Properties predicted by machine learning for real and hypothetical materials (not first-principles results):

Compound; Symmetry; System; Theory; Remark; Result
Lu₃Cu₆ScIn₂O₁₂; #12; -; ML-r²SCAN+U; -; shear modulus 40.5 GPa
film of cubic TaN(100) on TeO₂(101); -; -; ML-r²SCAN+rVV10; this method failed a lab check; separation work 2.18 J/m²
amorphous Al97Co3 oxide; -; -; ML-DFT (r2SCAN); a learned potential made the glass; total dielectric constant (electronic + ionic) 8.6
Mg₄Bi; #89; -; ML-DFT (r2SCAN); -; plasma frequency ωp 4.54 eV
BiScTe₃ (1 0 0); #62; -; ML-DFT (r2SCAN); -; ionization potential (IP) 5.18 eV
Lu₂PoS₂; #71; -; ML-r²SCAN+rVV10; -; electron band mass 0.44 m_e
amorphous S54Te46; -; -; ML-r²SCAN with HSE06's shift; "a learned potential made the glass; this method failed a lab check"; predicted Tauc-plot optical bandgap 0.76 eV
Ta₃WRu₂; #74; -; ML-DFT (r2SCAN); without LO-TO splitting; maximum zone-center phonon frequency (no LO-TO splitting) 238 cm⁻¹
LiCdZn2F8; C2/m; -; ML-DFT (r2SCAN); -; predicted electronic band gap 0.00 eV
AlPNCl₅ (0 1 1̄); #2; -; ML-DFT (r2SCAN); -; ionization potential (IP) 7.68 eV
CsAlSnSe₄; #82; Al vacancy; ML-hybrid DFT (HSE06); further charges may be stable; acceptor ionization energy (0/−1) 1.30 eV
Na₃Y₁₈Sc₆Si₂Ge₆ (0 0 1); #36; -; ML-DFT (PBEsol); -; E_surf 0.80 J/m²
TiN(001)/ZrO₂(001) (baddeleyite structure) stack; -; -; ML-r²SCAN+rVV10 with HSE06 band edges; -; electron barrier height 0.87 eV
non-crystalline TiGeOx (Ti:Ge = 76:24); -; -; ML-DFT (r2SCAN); a learned potential made the glass; total dielectric constant (electronic + ionic) 21.0
ScZn₂Sb; #123; Sb–Zn antisite pair, charge: 0; ML-DFT (r2SCAN); -; close anti-site pair energy 1.18 eV
Ti₂Os₄MgSb (1 1 2); #123; -; ML-DFT (r2SCAN); -; WF 4.54 eV